These calculated values have been blurred a little, so none is exact

According to approximate r2SCAN meta-GGA, silicon hopping between interstitial positions in polar orthorhombic HfO2 (charge state +4) has a migration barrier (along [0 0 1]) of 2.03 eV.